Properties predicted by machine learning

At the ML-DD-RSH-CAM level, potassium replacing barium in BaIn2O4 (P21/c) (remark: further charges may be stable) shows a transition level above valence band (0/-1) of 1.49 eV.